Estimates, from a fitted model

# ML-estimated forbidden gap [eV]; ML-estimated formation enthalpy [eV/atom]; ML-estimated compression modulus [gigapascals]
Lu2NiMnS6: 0.79, -1.5, 68
NaTi2Bi0.3Tb0.7O6: 3.11, -3.1, 166
Mg2SiS4: 4.27, -1.4, 60
Fe2.65Co0.35SeO6: 2.21, -1.4, 103
KAl7Cl4O21: 7.09, -1.7, 49.0
La3CuGe0.9Sn0.1Se7: 1.91, -1.6, 57
Ag1.97Zn0.588Hg0.392Ge0.09Si0.93Se4: 1.80, -0.39, 52
ScAg0.92Cu0.08P2Se6: 1.53, -0.63, 32.1
La0.3Bi1.7S3: 0.90, -0.62, 48.0
Cs2AgBr2F: 3.64, -1.8, 18.4
La0.99NaY0.01Se2 (space group R-3m): 3.02, -1.9, 36.9
Gd4Ti(SeS)4: 0.55, -2.0, 69
Na3Tb6Tl2P3O21: 3.79, -2.9, 116
Ge0.5In0.95La3S7Tl0.05: 2.56, -1.8, 58
YAsSSeO: 1.46, -1.7, 45.9
BaCr2S4: 1.46, -1.4, 67
La5P2Se9Cl3 (space group Pbcm, orthorhombic): 2.24, -1.7, 48.2
Mg3Sc0.04Sb1.9Te0.1: 0.96, -0.52, 41.2
RbS2As: 2.41, -0.74, 14.4
Co3.75Ni0.25Rh3O10: 1.15, -1.2, 188
KGe5B3Bi4O21: 3.69, -1.9, 75
Ba2.94Mo0.06AsN: 0.97, -1.0, 34.2
NaNbCuO4 (space group Imma, orthorhombic): 2.33, -2.2, 91
NaAlSnS4: 2.88, -1.0, 22.3